Machine-learning estimates, not calculations

At the ML-r²SCAN+rVV10 level, the hexagonal Co(10-10)/hexagonal LaSeF(10-10) interface (remark: this method failed a lab check: work of separation) shows an interfacial work of separation of 0.74 J/m^2.
According to ML-r²SCAN+rVV10, P-3m1 SrMg2Bi2(0001) on R-3m RbSmSe2(10-14) has an interfacial work of separation of 0.66 J/m^2.
At the ML-r²SCAN+rVV10 level, the hexagonal SrPd5(0001)/cubic ZnS(110) interface (remark: this method failed a lab check: work of separation) shows an interfacial work of separation of 1.5 J/m^2.
According to ML-r²SCAN+rVV10, the cubic V(111)/orthorhombic TiGe2(010) interface has an interfacial work of separation of 4.2 J/m^2.
According to ML-r²SCAN+rVV10, the cubic Au(110)/rhombohedral B(11-20) interface (remark: this method failed a lab check: work of separation) has an interfacial work of separation of 2.74 J/m^2.
According to ML-r²SCAN+rVV10, the interface between Be(0001) and TiSi2(111) (C49 structure) (remark: this method has passed no lab check, and failed one on pairs that react) has an interfacial work of separation of 2.09 J/m^2.
According to ML-r²SCAN+rVV10, the interface between Pt3Sn(111) and Ti2N(101) (anti-rutile structure) (remark: this method has passed no lab check, and failed one on pairs that react) has an interfacial work of separation of 3.69 J/m^2.
At the ML-r²SCAN+rVV10 level, the cubic PrB6(111)/cubic Mg2GeO4(111) interface (remark: this method failed a lab check: work of separation) shows an interfacial work of separation of 2.03 J/m^2.
According to ML-r²SCAN+rVV10, P6/mmm YSi2(11-20) on P-6m2 WC(10-10) has an interfacial work of separation of 2.61 J/m^2.
At the ML-r²SCAN+rVV10 level, Fm-3m PbSe(110) on I-42d AgGaTe2(101) shows an interfacial work of separation of 0.47 J/m^2.
At the ML-r²SCAN+rVV10 level, the orthorhombic FeAs2(101)/tetragonal Ba3TiS5(001) interface shows an interfacial work of separation of 0.92 J/m^2.
According to ML-r²SCAN+rVV10, Fm-3m Li2Te(111) on I41/a SrMoO4(001) has an interfacial work of separation of 0.61 J/m^2.
At the ML-r²SCAN+rVV10 level, the tetragonal NbIr(110)/cubic HfC(100) interface shows an interfacial work of separation of 3.47 J/m^2.
At the ML-r²SCAN+rVV10 level, the cubic YbPd(110)/cubic BeS(110) interface (remark: this method failed a lab check: work of separation) shows an interfacial work of separation of 1.37 J/m^2.
At the ML-r²SCAN+rVV10 level, the tetragonal NbP(001)/cubic PtAl(110) interface shows an interfacial work of separation of 4.01 J/m^2.
According to ML-r²SCAN+rVV10, P4132 Mo3Al2C(110) on P212121 KAs(001) (remark: this method failed a lab check: work of separation) has an interfacial work of separation of 0.98 J/m^2.
At the ML-r²SCAN+rVV10 level, the cubic Li(111)/hexagonal AlB2(10-11) interface shows an interfacial work of separation of 2 J/m^2.
At the ML-r²SCAN+rVV10 level, P4/mmm Sr2Nb5O9(001) on P6/mmm YCu5(0001) shows an interfacial work of separation of 2.14 J/m^2.
At the ML-r²SCAN+rVV10 level, the orthorhombic CoGe2(111)/cubic InTe(111) interface shows an interfacial work of separation of 1.1 J/m^2.
According to ML-r²SCAN+rVV10, the cubic CoAl(110)/orthorhombic Cu3Al(100) interface has an interfacial work of separation of 3.79 J/m^2.
According to ML-r²SCAN+rVV10, Pnma Ru2Si(010) on Fm-3m YH2(110) has an interfacial work of separation of 2.37 J/m^2.
At the ML-r²SCAN+rVV10 level, the monoclinic Cu6Sn5(001)/cubic MgS(100) interface (remark: this method failed a lab check: work of separation) shows an interfacial work of separation of 0.64 J/m^2.
At the ML-r²SCAN+rVV10 level, the hexagonal Hf(10-10)/hexagonal Ti2AlC(0001) interface shows an interfacial work of separation of 3.89 J/m^2.
At the ML-r²SCAN+rVV10 level, the cubic Yb(111)/orthorhombic Cd2GeAs4(100) interface (remark: this method failed a lab check: work of separation) shows an interfacial work of separation of 1.91 J/m^2.